Rough figures, taken from calculations and perturbed at random.

Modelling the V<sub>O</sub>-Mg<sub>Al</sub> complex in alpha-Al<sub>2</sub>O<sub>3</sub> (R-3c) with approximate r2SCAN, one finds that the lowest energy found relative to the nearest pair (charge +1, 4.33 Å apart) is about 0.58 eV.
The lowest energy found relative to the nearest pair (charge +2, 3.08 Å apart) obtained with approximate r2SCAN for the Ti<sub>Al</sub>-S<sub>N</sub> complex in w-AlN is 0.06 eV.
For the V<sub>O</sub>-F<sub>O</sub> complex in anatase (TiO<sub>2</sub>), we find the approximate r2SCAN lowest energy found relative to the nearest pair (charge +3, 3.73 Å apart) to be about -0.28 eV.
The lowest energy found relative to the nearest pair (charge +2, 3.61 Å apart) for the Cl<sub>C</sub>-B<sub>Si</sub> complex in 4H-SiC (P6<sub>3</sub>mc), according to approximate r2SCAN, is 2.13 eV.
Here the lowest energy found relative to the nearest pair (charge 0, 3.73 Å apart) for the Y<sub>Hf</sub>-F<sub>O</sub> complex in m-HfO<sub>2</sub> is given by approximate r2SCAN as about 0.59 eV.
If approximate r2SCAN is used for C on O's site next to Y on Hf's site in HfZrO4 (Pc, an ordered alloy), the resulting lowest energy found relative to the nearest pair (charge -3, 4.24 Å apart) is -0.30 eV.
The approximate r2SCAN number for the lowest energy found relative to the nearest pair (charge +2, 5.13 Å apart) of the Zn<sub>In</sub>-Mo<sub>In</sub> complex in c-In<sub>2</sub>O<sub>3</sub> is 0.5 eV.
For the La<sub>Hf</sub>-C<sub>O</sub> complex in orthorhombic HfO<sub>2</sub> (Pca2<sub>1</sub>), the lowest energy found relative to the nearest pair (charge -3, 4.18 Å apart) expected from approximate r2SCAN is -0.69 eV.
Here the lowest energy found relative to the nearest pair (charge +3, 3.23 Å apart) for B on Ga's site next to a vacancy of N in wurtzite GaN (P63mc) is given by approximate r2SCAN as about 1.53 eV.
With exchange and correlation described by approximate r2SCAN, the lowest energy found relative to the nearest pair (charge 0, 3.15 Å apart) for the Ti<sub>Si</sub>-Si<sub>C</sub> complex in 4H-SiC is -0.16 eV.
In the case of C on Ge's site next to Sn on Ge's site in diamond-cubic Ge (Fd-3m), the lowest energy found relative to the nearest pair (charge 0, 4.01 Å apart) from approximate r2SCAN is 0.54 eV.
Approximate r2SCAN puts the lowest energy found relative to the nearest pair (charge +3, 4.36 Å apart) for the V<sub>C</sub>-F<sub>C</sub> complex in 4H-SiC (P6<sub>3</sub>mc) at about 1.0 eV.
The lowest energy found relative to the nearest pair (charge -2, 3.96 Å apart) obtained with approximate r2SCAN for the N<sub>O</sub>-N<sub>O</sub> complex in corundum (Al<sub>2</sub>O<sub>3</sub>) is -0.2 eV.
Entry for the Zn<sub>Al</sub>-Hf<sub>Al</sub> complex in wurtzite AlN (P6<sub>3</sub>mc): approximate r2SCAN lowest energy found relative to the nearest pair (charge 0, 4.37 Å apart) = 0.1 eV.
Turning to F on O's site next to Mg on Hf's site in monoclinic HfO2 (P21/c), the approximate r2SCAN lowest energy found relative to the nearest pair (charge -1, 4.52 Å apart) amounts to 0.45 eV.
